Estimated by a model fitted to DFT

crystal & case & functional & neutral complex dissociation energy [eV] \\
\hline
zinc-blende CdTe & B on Cd's site next to Mg on Cd's site & surrogate HSE06 & 0.08 \\